Properties predicted by machine learning for possibly hypothetical materials

[ML-r2SCAN with hybrid band edges, after melting in r2SCAN] amorphous Zn0.8Ta0.2O1.3 on GaAs (remark: this method failed a lab check): conduction-band offset ΔE_c (Zn₀.₈Ta₀.₂O₁.₃ minus GaAs) = 0.3 eV
[ML-r2SCAN+rVV10] Li2HfSi2 in I4/mmm: predicted E_g = 0.0 eV
[ML-DFT-HSE06] ZnInGaO4 in R3m, H on O's site (remark: further charges may be stable): transition level ε(+1/0) measured from the VBM = 3.0 eV
[ML-DFT-r2SCAN] crystalline FeOs deposited on a-HfO₂, interfacial oxygen 7 nm⁻² (remark: a learned potential made the glass): ideal work of separation with unrelaxed surfaces = 1.9 J/m^2
[ML-r2SCAN+rVV10 with HSE06 band edges] Na₂MgSnTe₄ in I4̄2m, point defect V_Sn, at the defect's most favorable μ limit (remark: further charges may be stable): defect formation enthalpy with the Fermi energy at midgap = 1.9 eV
[ML-DFT-r2SCAN] La₃Ca₃Cu₈ in Immm: heat of formation = -0.1 eV/atom
[ML-DFT-r2SCAN] Li₆Lu₃ScMn₈N₉ in P6̄m2: shear modulus μ = 78 GPa
[ML-r2SCAN+rVV10] MgWO₄ (010) deposited on 4H SiC (0001)A (remark: this method failed a lab check): work of separation = 2.1 J/m^2
[ML-RPBE] (112̄2)-oriented ScNi₂Cu₃ surface in P6/mmm: RPBE-calculated oxygen adsorption energy ΔE_O* = -1.2 eV
[ML-DFT-r2SCAN] CrCo₂Ga contact on GaN (0001̄): interfacial energy per unit area (γ_int) = 2.3 J/m^2
[ML-DFT-r2SCAN] Sc₃TiZn₂Ni₃Ag in P3̄m1: predicted E_g = 0.0 eV
[ML-DFT-r2SCAN] Ca3IrAl3Si2 in P-62m: predicted E_g = 0.0 eV
[ML-r2SCAN+rVV10] amorphous In46Ga12S42 (remark: a learned potential made the glass): ΔE_form = -0.5 eV/atom
[ML-DFT-r2SCAN] (001)-oriented Y₅Ti₅Ni₃Rh₂ surface in Pnma: E_vac − E_F = 3.0 eV
[ML-r2SCAN with HSE06 band edges] CdSnF₆ in R3̄, point defect Sb_Sn, at the defect's most favorable μ limit (remark: further charges may be stable): defect formation enthalpy with the Fermi energy at midgap = -1.3 eV
[ML-DFT-r2SCAN] MgCaCu in C2/m, neutral point defect V_Mg, under magnesium-rich conditions: ΔE_f = 1.1 eV
[ML-DFT-r2SCAN] (110)-oriented YIn₄N₅ surface in Cmc2₁: valence band maximum below the vacuum level = 5.0 eV
[ML-DFT-r2SCAN] BaPdCr₂O₈ in P3̄, single Cr ↔ Pd site swap, charge: 0: defect formation energy E_form of a closely spaced antisite pair = 1.9 eV
[ML-r2SCAN+rVV10] HfIr₃ (110) deposited on cubic La₂O₃ (110) (remark: this method failed a lab check): work of separation = 2.3 J/m^2
[ML-r2SCAN+rVV10] NdHg (110) deposited on ZrS₂ (0001) (remark: this method failed a lab check): work of separation = 1.5 J/m^2
[ML-r2SCAN+rVV10] amorphous Cu61Sr25Hf14 oxide (remark: a learned potential made the glass): Young's modulus = 72 GPa
[ML-r2SCAN+rVV10] amorphous Si66La34 oxynitride with 46% N (remark: a learned potential made the glass): gravimetric density = 4.3 g/cm3
[ML-r2SCAN+rVV10] (111)-oriented Ag₄TiSSe₃ surface in Pnma: surface energy σ = 0.4 J/m^2
[ML-DFT-r2SCAN] crystalline Nb3MoC4 on amorphous Al2O3 (remark: a learned potential made the glass; this method failed a lab check): effective metal work function = 4.1 eV
[ML-r2SCAN with HSE06 band edges] CdSb₂O₆ in P321, point defect In_Cd (remark: further charges may be stable): transition level ε(+1/0) measured from the VBM = 2.9 eV
[ML-DFT-HSE06] C₁₈H₃₆F₆N₄NiO₆S₄ in P1̄: predicted E_g = 4.1 eV
[ML-HSE06 with spin–orbit coupling] InₓGa₁₋ₓSb (x = 0.5)/InAs heterostructure, (001) orientation, at the in-plane lattice constant of InAs₀.₄₃₇₅Sb₀.₅₆₂₅ (remark: this method failed a lab check): VBO (In₀.₅Ga₀.₅Sb relative to InAs) = 0.4 eV
[ML-r2SCAN+rVV10] BaAs2Te2Se6 in P-1: predicted E_g = 0.7 eV
[ML-DFT-r2SCAN] Zr₆InCu₃Rh in I422: heat of formation = -0.3 eV/atom
[ML-r2SCAN with HSE06 band edges] NbPd₃ contact on GaP (100) (remark: this method failed a lab check): Schottky barrier height for electrons = 1.2 eV
[ML-RPBE] Hf9Cu15Si7Ni2 in Cmcm, (010) surface: RPBE-calculated sulfur adsorption energy ΔE_S* = -2.3 eV
[an ML model of a learned potential] amorphous Sb50Ti50 oxynitride with 32% N: specific mass = 5.0 g/cm3